In0.125Al0.875As/Si on Ge(110) by ML-HSE06 with spin–orbit coupling (remark: this method failed a lab check) → valence band offset ΔE<sub>v</sub> (positive if lower in the second layer) -0.33 eV
Ti<sub>2</sub>CCl<sub>2</sub> contact to 1L-WSSe (S side down) by ML-r²SCAN+rVV10 → work per unit area to rigidly separate the interface 0.29 J m⁻²
Al alloyed with Ta (T = 700 K) by ML-r²SCAN → grain-boundary segregation free energy ΔG<sub>seg</sub> -0.31 eV
rhombohedral Sb<sub>2</sub>Mo<sub>2</sub>PtO<sub>13</sub> (space group R-3m) by ML-r²SCAN (remark: without LO-TO splitting) → ω<sub>max</sub>(Γ) 982 cm⁻¹
In (space group I4/mmm), dilute S solute by ML-r²SCAN → solution energy E<sub>sol</sub> (elemental solute reference) 0.11 eV
monoclinic Cu-Ti-Co compound CuTi<sub>4</sub>Co<sub>5</sub> (space group C2/m), (31-2)-oriented surface by ML-r²SCAN → E<sub>vac</sub> − E<sub>F</sub> 4.36 eV
tetragonal strontium hafnium oxide Sr<sub>2</sub>HfO<sub>4</sub> (space group P4<sub>2</sub>/ncm), Na-on-Sr substitution (Na<sub>Sr</sub>) by an ML model of the study of a defect (r²SCAN, against HSE06's band edges, with one trapped carrier's self-interaction removed) (remark: further charges may be stable) → E<sub>f</sub>(defect) at E<sub>F</sub> = (E<sub>V</sub> + E<sub>C</sub>)/2 for the most favorable chemical potentials -0.21 eV
tetragonal potassium indium sulfide KInS<sub>2</sub> (space group I4/mcm) by ML-r²SCAN → B<sub>0</sub> 28.0 GPa
tetragonal indium gallium phosphide InGaP<sub>2</sub> (space group I-42d), P antisite on the In site (P<sub>In</sub>) by ML-HSE06 (remark: further charges may be stable) → E(0/+) - E<sub>VBM</sub> 1.14 eV
Zn<sub>0.9375</sub>Cd<sub>0.0625</sub>Se/Hg<sub>0.5625</sub>Mg<sub>0.4375</sub>S grown on GaAs(110) by ML-HSE06 with spin–orbit coupling (remark: this method failed a lab check) → conduction band offset ΔE<sub>c</sub> (positive if lower in the first layer) -0.86 eV
triclinic lithium titanium oxide Li<sub>2</sub>Ti<sub>12</sub>O<sub>25</sub> (space group P1) by ML-HSE06 → static dielectric constant 29.5
Zr(0001)–Nb-terminated NbB<sub>2</sub>(0001) interface by ML-r²SCAN+rVV10 (remark: this method failed a lab check) → ideal work of separation 4.56 J m⁻²
HfTiGe4N8 (space group Pca21), Ge migration by the vacancy mechanism, charge: 2, path: the easiest by ML-r²SCAN on a learned potential's paths → migration energy 1.80 eV
Hf2V2O7 (space group Fd-3m), (331) surface by ML-r²SCAN → γ<sub>surf</sub> 1.27 J m⁻²
Tl(0001) contact to 1L-GaS by ML-r²SCAN+rVV10 → work per unit area to rigidly separate the interface 0.32 J m⁻²
I4/mcm W5Si3(100) on Pm-3m LaAlO3(110) by ML-r²SCAN+rVV10 with HSE06 band edges (remark: this method failed a lab check) → n-type Schottky barrier 0.94 eV
Gd4Si3S12 (space group P21/c) by ML-r²SCAN → ion-clamped dielectric constant 6.04
trigonal GaTiAsO<sub>6</sub> (space group P-31c) by ML-r²SCAN+rVV10 → predicted band-gap energy 2.51 eV
amorphous Al<sub>0.7</sub>La<sub>0.3</sub>O<sub>1.5</sub> on a 3C-SiC substrate by ML-r²SCAN with hybrid band edges (remark: a learned potential made the glass; this method failed a lab check) → conduction band offset (barrier for electrons) 2.91 eV
SrCaFe(PO4)2 (space group P-1), neutral O vacancy, O-rich by ML-r²SCAN+U → defect formation energy 4.97 eV
CaAlGeO<sub>x</sub> glass (Ca:Al:Ge = 46:41:13) by ML-r²SCAN+rVV10 (remark: a learned potential made the glass) → Young's modulus E 87 GPa
Rb2CrMoC20 (space group R-3), (01-12) surface by ML-r²SCAN → γ<sub>surf</sub> 0.88 J m⁻²
a-SiO<sub>2</sub>/a-HfO<sub>2</sub> (oxide layer: 50% Be + 50% Li) by ML-r²SCAN (remark: a learned potential made the glass; this method failed a lab check; the HfO2 is largely crystalline) → shift in threshold voltage -0.450 V
triclinic Ra<sub>2</sub>Mg<sub>2</sub>SiGeO<sub>8</sub> (space group P-1) by ML-HSE06 → predicted band-gap energy 5.24 eV
orthorhombic PdSeS (space group P2<sub>1</sub>2<sub>1</sub>2<sub>1</sub>) by ML-r²SCAN+rVV10 → shear modulus μ 22.0 GPa
orthorhombic thallium rhodium fluoride Tl<sub>3</sub>RhF<sub>6</sub> (space group Immm) by ML-HSE06 → ion-clamped dielectric constant 3.25
glassy Fe–Co–P–C (40 at.% Fe, 38 at.% Co, 16 at.% P and 6 at.% C) by ML-r²SCAN (remark: a learned potential made the glass) → mass density (ρ) 7.55 g/cc
Al3Zn25Ga2Ni30 (space group P-3m1) by ML-r²SCAN, quasi-harmonic to first order → r²SCAN orientation-averaged coefficient of linear thermal expansion at 300 K 13.7 ×10⁻⁶ K⁻¹
tetragonal ZnBeGe<sub>2</sub>N<sub>4</sub> (space group I-4), Cr-on-Zn substitution (Cr<sub>Zn</sub>) by ML-HSE06 (remark: further charges may be stable) → acceptor ionization energy (-/0) 3.67 eV
monoclinic yttrium magnesium gold oxide YMgAuO<sub>3</sub> (space group P2<sub>1</sub>/c), neutral missing O atom (v<sub>O</sub>), O-rich by ML-r²SCAN → defect formation energy 4.00 eV
tetragonal magnesium neodymium selenide MgNd<sub>2</sub>Se<sub>4</sub> (space group I-4) by ML-r²SCAN+rVV10 → shear modulus μ 29.6 GPa
orthorhombic strontium manganese oxide Sr<sub>8</sub>Mn<sub>7</sub>O<sub>22</sub> (space group Cmce) by ML-r²SCAN+U and HSE06 → ion-clamped dielectric constant 4.55